# Learned estimates of DFT results (not simulated directly)

a-Be0.8Hf0.2O1.2/4H-SiC heterojunction by ML-r2SCAN with hybrid band edges (remark: a learned potential made the glass; this method failed a lab check) => conduction band offset (Be0.8Hf0.2O1.2 minus 4H-SiC) 1.60 eV